Rough figures, taken from calculations and perturbed at random.

The predicted electron SBH shift for Al substituting for Si in the film (site 20, 6 Ti and 4 Si neighbors) of the amorphous Ti0.50Si0.50/Si contact (wide sample 3), using approximate HSE06 with spin–orbit coupling, is 0.11 eV.
The approximate r2SCAN (VASP, relaxed, force limit: 0.01) result for the electron SBH shift of As for Si in plane 3 (site 1, with 4 Si as neighbours) at a contact of amorphous Ti0.33Si0.67 on Si, sample 1 is about -0.42 eV.
In the approximate HSE06 with spin–orbit coupling description of the B-on-Ge defect in atomic layer 4 (site 3, next to 3 Ge and 1 Si atoms) of the Si0.5Ge0.5/amorphous Ti0.50(Si,Ge)0.50 junction, sample 3, the electron SBH shift is 0.67 eV.
Question: For Sn substituting for Si in the film (site 10, 5 Ti and 3 Si neighbors) of the amorphous Ti0.50Si0.50/Si contact (wide sample 6), what is the electron SBH shift in approximate HSE06 with spin–orbit coupling? Answer: about 0.10 eV.
Density functional theory with approximate HSE06 (VASP, unrelaxed) puts the electron SBH shift for the aluminum impurity in a cavity of the amorphous Mo0.33Si0.67 overlayer at its contact with the silicon substrate (site 2, neighbouring 1 Mo and 5 Si, sample 3) at about -0.49 eV.
Applied to a-Ti0.50Si0.50/Si contact sample #1 with Si-site Al in the film (site #7, neighbors 6 × Ti, 2 × Si), approximate r2SCAN (VASP, relaxed) gives the electron SBH shift as 0.00 eV.
The short answer is that the approximate HSE06 with spin–orbit coupling electron SBH shift for a-Hf0.50Si0.50/Si interface model 4 with S_Si in plane 3 (site 3, 4 Si in the first shell) is -0.5 eV.
In this work, the electron SBH shift for a-Ni0.50Si0.50/Si interface model 3 with B_Si in plane 1 (site 1, 4 Si in the first shell) at the approximate r2SCAN (Ansatz, unrelaxed, k points: 3) level is about 0.3 eV.
If you need the electron SBH shift for As_Si at the a-Ti0.50Si0.50/Si contact (sample 7, plane 2, site 1, neighbours: 1 Ti, 4 Si), approximate HSE06 with spin–orbit coupling gives -0.26 eV.
Result for a-Co0.50Si0.50/Si interface model 2 with As_Si in plane 2 (site 1, 4 Si in the first shell), approximate r2SCAN (VASP, relaxed) level, electron SBH shift: -0.33 eV.
Density functional theory with approximate r2SCAN (VASP, relaxed, force limit: 0.01) puts the electron SBH shift for a-Ti0.50Ge0.50/Ge contact sample #1 with Ge-site Ga in the film (site #7, neighbors 7 × Ti, 1 × Ge) at -0.05 eV.
In approximate r2SCAN (VASP, relaxed), the electron SBH shift associated with a-Ti0.50Si0.50/Si interface model 4 with Al_Si in plane 3 (site 1, 4 Si in the first shell) is 0.6 eV.
If you need the electron SBH shift for phosphorus substituted for silicon at site 1 (next to 1 Ge and 3 Si) in atomic plane 3 of wide sample 10 of an amorphous Ti0.50(Si,Ge)0.50 contact on Si0.5Ge0.5, approximate HSE06 with spin–orbit coupling gives -0.2 eV.
For reference, the approximate r2SCAN (VASP, relaxed) electron SBH shift for a-Mo0.33Si0.67/Si interface model 1 with As_Si in plane 5 (site 1, 4 Si in the first shell) is -0.86 eV.
Within the approximate r2SCAN (Ansatz, on VASP's structure) approximation, the electron SBH shift for the Ge-site As impurity in the amorphous overlayer of Ti0.33(Si,Ge)0.67/Si0.5Ge0.5 contact sample #4 (site #5, neighbors Ti ×3, Ge ×2, Si ×1) takes the value about 0.07 eV.
